Estimates, from a fitted model

Columns: ML-estimated band gap [eV]; ML-estimated formation enthalpy [eV/atom]; ML-estimated thermal conductivity [W/(m K)]
EuFe2BrO4: 1.83 -2.15 4.58
La0.08Y0.92CoO3: 1.30 -2.65 4.32
KNb2PO10: 3.29 -2.49 1.86
LaOGdS2: 2.67 -2.94 1.55
Se0.06S0.94O: 3.09 -0.85 2.27
La0.2Sm1.8O3 (C2/m, monoclinic): 5.02 -3.77 1.93
La(AgS)3: 1.89 -0.97 0.51
GdH2N0.2P0.8O5: 6.15 -2.41 1.72
Cs2Na0.9K0.1FeCl6: 2.28 -1.86 0.98
SrPr2Sn3O10: 4.18 -2.76 2.35
LiRb2TmCl6: 7.34 -2.45 0.85
K7VAs4: 0.77 -0.59 0.93
RbAlTe2: 2.61 -0.97 1.12
GaP0.49Sb0.51: 1.45 -0.35 10.8
Tl3NbS4: 2.19 -0.68 0.447
Ag3SCl: 1.23 -0.29 0.360